- SrSb2O6 (P-31m): ML-r²SCAN isotopically pure average lattice thermal conductivity at 300 K (r2SCAN, BTE) 10.7 W/m·K
- Np(P2S6)2 (I41/a): ML-r2SCAN+rVV10 isotopically pure average lattice thermal conductivity at 300 K (r2SCAN, BTE) 0.79 W/m·K